Estimates, from a fitted model

The ML-estimated thermal conductivity of Al5Zn3S is 120 W/m·K (room temperature).

As for NdCdN3, its ML-estimated room-temperature thermal conductivity is 10 W m⁻¹ K⁻¹.